Properties predicted by machine learning for known or invented materials (not calculations)

Q: What does ML-r2SCAN+rVV10 with HSE06 band edges give for Pm-3m RbHgF3(110) on F-43m ScNiSb(100)?
A: The valence-band edge of RbHgF3 above that of ScNiSb is -2.18 eV.

Q: What does ML-r2SCAN+rVV10 with HSE06 band edges give for cubic Mg2GeO4(110) deposited on trigonal HfS2(0001), coincidence cell 2?
A: The valence-band edge of Mg2GeO4 above that of HfS2 is -2.10 eV.

Task: estimate the ML-r2SCAN+rVV10 with HSE06 band edges result for Cmc21 Sr2Nb2O7(010) on Pmn21 Te2SO7(110).
Answer: valence-band edge of Sr2Nb2O7 above that of Te2SO7 0.00 eV

Task: estimate the ML-r2SCAN+rVV10 with HSE06 band edges result for orthorhombic LaYO3(100) deposited on cubic LaAlO3(110).
Answer: valence-band edge of LaYO3 above that of LaAlO3 -0.11 eV